Learned estimates of DFT results for real and hypothetical materials (not calculations).

Calculations on the (001) surface of Ba2LaInTe4 (P2/m) (from the bulk band edges) with ML-HSE06 hybrid DFT yield an ionization potential of 2.69 eV.